Estimated by a model fitted to DFT

Pm-3m PdCu<sub>3</sub>(100)/Pnma Pt<sub>2</sub>Ge<sub>3</sub>(100) interface by ML-predicted r²SCAN+rVV10 -> work of separation 2.87 J/m²
Ga(010) deposited on ZnTiO<sub>3</sub>(0001) by ML-predicted r²SCAN+rVV10 (remark: this method failed a lab check: a work of adhesion's change between two substrates) -> work of separation 0.96 J/m²
I4/mcm CuAl<sub>2</sub>(211)/Fm-3m ErSb(100) interface by ML-predicted r²SCAN+rVV10 -> work of separation 1.42 J/m²
Pmmn Cu<sub>3</sub>Sn(001)/Fm-3m Ag(100) interface by ML-predicted r²SCAN+rVV10 -> work of separation 1.76 J/m²